# Properties predicted by machine learning for known or invented materials (not first-principles results)

Calculations on Na<sub>3</sub>OCl(100) deposited on GaAs(110), fit 2 with ML-r2SCAN+rVV10 with HSE06 band edges yield a valence band offset (Na<sub>3</sub>OCl relative to GaAs) of -1.73 eV.
Calculations on GaAs(110) deposited on SrBiO<sub>3</sub>(10-1) with ML-r2SCAN+rVV10 with HSE06 band edges yield a valence band offset (GaAs relative to SrBiO<sub>3</sub>) of 0.67 eV.
Calculations on Ca<sub>4</sub>As<sub>2</sub>O(001) deposited on Au<sub>2</sub>O<sub>3</sub>(010) with ML-r2SCAN+rVV10 with HSE06 band edges yield a valence band offset (Ca<sub>4</sub>As<sub>2</sub>O relative to Au<sub>2</sub>O<sub>3</sub>) of 1.05 eV.
With ML-r2SCAN+rVV10 with HSE06 band edges, we obtain for CsS(011) deposited on Ba<sub>2</sub>HfS<sub>4</sub>(001) a valence band offset (CsS relative to Ba<sub>2</sub>HfS<sub>4</sub>) of 0.48 eV.
With ML-r2SCAN+rVV10 with HSE06 band edges, we obtain for Ibam Ba2ZnAs2(010) on Fm-3m KBr(110) a valence band offset (Ba<sub>2</sub>ZnAs<sub>2</sub> relative to KBr) of 3.69 eV.
Calculations on P63/mmc WSe2(0001) on I-42d CuInSe2(101), fit 2 with ML-r2SCAN+rVV10 with HSE06 band edges yield a valence band offset (WSe<sub>2</sub> relative to CuInSe<sub>2</sub>) of 0.46 eV.
Calculations on PtAs<sub>2</sub>(100) deposited on TaON(11-1) with ML-r2SCAN+rVV10 with HSE06 band edges yield a valence band offset (PtAs<sub>2</sub> relative to TaON) of 1.96 eV.
Calculations on K<sub>2</sub>HgO<sub>2</sub>(001) deposited on HgCdO<sub>2</sub>(11-1), fit 2 with ML-r2SCAN+rVV10 with HSE06 band edges yield a valence band offset (K<sub>2</sub>HgO<sub>2</sub> relative to HgCdO<sub>2</sub>) of 0.83 eV.
With ML-r2SCAN+rVV10 with HSE06 band edges, we obtain for SrO(100) deposited on ZnSnSb<sub>2</sub>(100), fit 3 a valence band offset (SrO relative to ZnSnSb<sub>2</sub>) of -2.60 eV.
With ML-r2SCAN+rVV10 with HSE06 band edges, we obtain for I4/mcm SrS2(112) on P-3m1 La2O3(0001) a valence band offset (SrS<sub>2</sub> relative to La<sub>2</sub>O<sub>3</sub>) of 2.10 eV.
Calculations on BaMg<sub>2</sub>Sb<sub>2</sub>(10-11) deposited on CuBS<sub>2</sub>(110) with ML-r2SCAN+rVV10 with HSE06 band edges yield a valence band offset (BaMg<sub>2</sub>Sb<sub>2</sub> relative to CuBS<sub>2</sub>) of 1.76 eV.
Calculations on Bi<sub>2</sub>Te<sub>3</sub>(0001) deposited on Mg<sub>2</sub>Si(110) with ML-r2SCAN+rVV10 with HSE06 band edges yield a valence band offset (Bi<sub>2</sub>Te<sub>3</sub> relative to Mg<sub>2</sub>Si) of -0.73 eV.
With ML-r2SCAN+rVV10 with HSE06 band edges, we obtain for Cs<sub>2</sub>TeBr<sub>6</sub>(100) deposited on MgSe<sub>2</sub>(100) a valence band offset (Cs<sub>2</sub>TeBr<sub>6</sub> relative to MgSe<sub>2</sub>) of -0.82 eV.
With ML-r2SCAN+rVV10 with HSE06 band edges, we obtain for Fm-3m NaF(100) on R-3c Al2O3(0001) a valence band offset (NaF relative to Al<sub>2</sub>O<sub>3</sub>) of -2.25 eV.
Calculations on Ge<sub>4</sub>As<sub>2</sub>Te<sub>7</sub>(0001) deposited on Bi<sub>2</sub>O<sub>2</sub>S(021) with ML-r2SCAN+rVV10 with HSE06 band edges yield a valence band offset (Ge<sub>4</sub>As<sub>2</sub>Te<sub>7</sub> relative to Bi<sub>2</sub>O<sub>2</sub>S) of 0.88 eV.
Calculations on BaZnOS(001) deposited on Si(100), fit 2 with ML-r2SCAN+rVV10 with HSE06 band edges yield a valence band offset (BaZnOS relative to Si) of -1.36 eV.
Calculations on LaInO<sub>3</sub>(001) deposited on PbSe(100) with ML-r2SCAN+rVV10 with HSE06 band edges yield a valence band offset (LaInO<sub>3</sub> relative to PbSe) of -2.40 eV.
Calculations on SrZnF<sub>4</sub>(001) deposited on Mg<sub>2</sub>Si(111) with ML-r2SCAN+rVV10 with HSE06 band edges yield a valence band offset (SrZnF<sub>4</sub> relative to Mg<sub>2</sub>Si) of -6.53 eV.
With ML-r2SCAN+rVV10 with HSE06 band edges, we obtain for NaI(100) deposited on LaCuO<sub>2</sub>(01-12) a valence band offset (NaI relative to LaCuO<sub>2</sub>) of -0.28 eV.
Calculations on 6H SiC(0001)B on Pnma SrCO3(001), fit 3 with ML-r2SCAN+rVV10 with HSE06 band edges yield a valence band offset (SiC relative to SrCO<sub>3</sub>) of 3.79 eV.
With ML-r2SCAN+rVV10 with HSE06 band edges, we obtain for Sc<sub>2</sub>S<sub>3</sub>(001) deposited on ZnTe(110) a valence band offset (Sc<sub>2</sub>S<sub>3</sub> relative to ZnTe) of -0.93 eV.
Calculations on Cu<sub>2</sub>CdGeTe<sub>4</sub>(001) deposited on AlInAs<sub>2</sub>(001) [zincblende (100)] with ML-r2SCAN+rVV10 with HSE06 band edges yield a valence band offset (Cu<sub>2</sub>CdGeTe<sub>4</sub> relative to AlInAs<sub>2</sub>) of -0.18 eV.
With ML-r2SCAN+rVV10 with HSE06 band edges, we obtain for AgScSe<sub>2</sub>(10-10) deposited on CaGeN<sub>2</sub>(110), fit 2 a valence band offset (AgScSe<sub>2</sub> relative to CaGeN<sub>2</sub>) of 1.19 eV.
With ML-r2SCAN+rVV10 with HSE06 band edges, we obtain for Bi<sub>2</sub>MgO<sub>6</sub>(100) deposited on cubic SrZrO<sub>3</sub>(100) a valence band offset (Bi<sub>2</sub>MgO<sub>6</sub> relative to SrZrO<sub>3</sub>) of -0.75 eV.